Estimated by a model fitted to DFT

formula; symmetry; case; functional; binding energy (positive if they attract) (Li_Zn(-1) + P_O(+1) → Li_Zn–P_O(0)) [eV]
wurtzite ZnO; P63mc; Li on Zn's site next to P on O's site; surrogate HSE06; 0.97